Machine-learning estimates, not calculations

## CsCl-type ErMg (110) on tetragonal Sn (101)
ML-r²SCAN+rVV10 results
work of separation: 2.14 J/m²

## P-6m2 ZrTe(10-11) on I4/mmm Y2BiO2(103)
ML-r²SCAN+rVV10 results
work of separation: 1.57 J/m²

## B2 TmTl (110) on Cu3Au-type VIr3 (110)
ML-r²SCAN+rVV10 results
work of separation: 4.23 J/m²

## P63/mmc WS2(0001) on R-3m RbHoSe2(0001)
ML-r²SCAN+rVV10 results
work of separation: 0.23 J/m²

## cubic CaO (100) on cubic Rb2O (100)
ML-r²SCAN+rVV10 results
work of separation: 0.25 J/m²

## orthorhombic CrSBr (001) on cubic BAs (110)
ML-r²SCAN+rVV10 results
work of separation: 0.31 J/m²

## Pm-3n V3Si(110) on P63/mmc Ta2AlC(0001)
ML-r²SCAN+rVV10 results
work of separation: 4.9 J/m²

## P63/mmc Hf(0001) on Pm-3m PaIr3(111)
ML-r²SCAN+rVV10 results
work of separation: 4.9 J/m²

## I4/mcm Ta2Si(211) on Fm-3m Co2MnSi(111)
ML-r²SCAN+rVV10 results
work of separation: 4.58 J/m²

## CsCl-type TiRe (100) on cubic TiRu (110)
ML-r²SCAN+rVV10 results
work of separation: 5.12 J/m²

## tetragonal Ti5Si4 (001) on cubic ScPd3 (111)
ML-r²SCAN+rVV10 results
work of separation: 3.31 J/m²

## Fm-3m Ag(111) on Pnma SnSe(100)
ML-r²SCAN+rVV10 results
remark: this method failed a lab check: work of separation
work of separation: 0.87 J/m²

## hexagonal LaCu2 (10-11) on hexagonal close-packed Os (10-10)
ML-r²SCAN+rVV10 results
work of separation: 3.79 J/m²

## hexagonal LaGa2 (10-11) on hexagonal Nb2GaC (0001)
ML-r²SCAN+rVV10 results
work of separation: 3.16 J/m²

## cubic HfN (100) on D8m V5Si3 (100)
ML-r²SCAN+rVV10 results
work of separation: 5.04 J/m²

## Pm-3m NbIr3(110) on P63mc ZnO(11-20)
ML-r²SCAN+rVV10 results
remark: this method failed a lab check: work of separation
work of separation: 2.97 J/m²